# Values estimated by a neural network for known or invented materials (not simulated directly)

ML-r²SCAN with HSE06's shift run on melt-quenched amorphous Ta–Te–Se (48 at.% Ta, 9 at.% Te and 43 at.% Se) (remark: a learned potential made the glass; this method failed a lab check) finished: predicted E_Tauc = 2.1 eV